Machine-learning estimates, not calculations

Compound, Theory, Remark, Work of separation [J/m²]
Nb3Te(100) grown on Cs2TeBr6(100), estimated r²SCAN+rVV10, this method failed a lab check: work of separation, 0.6
MoP(10-11) grown on Ru(10-10), estimated r²SCAN+rVV10, -, 5.3
C2/m Ti8Se3(001) on F-43m GaAs(110), estimated r²SCAN+rVV10, this method failed a lab check: work of separation, 1.9
Pm-3m NiAl(110) on C2/m Pt3Si(10-1), estimated r²SCAN+rVV10, -, 3.3
Na(110) grown on ZrPtGe(100), estimated r²SCAN+rVV10, -, 1.6
Ti2C(100) grown on Ni3Se2(01-12), estimated r²SCAN+rVV10, -, 2.5
R3c BiAlO3(11-20) on P63mc AlN(11-20), estimated r²SCAN+rVV10, -, 2.8
Tc(0001) grown on Sb2Te(0001), estimated r²SCAN+rVV10, -, 1.9
ScB2(10-11) grown on cubic C(110), estimated r²SCAN+rVV10, this method failed a lab check: work of separation, 3.9
Bi2Te2S(0001) grown on CaAgAs(10-10), estimated r²SCAN+rVV10, -, 0.7
Fd-3m LiZn(111) on Pm-3m TiRe(110), estimated r²SCAN+rVV10, -, 2.7
PdTe2(0001) grown on Sn(101), estimated r²SCAN+rVV10, -, 0.8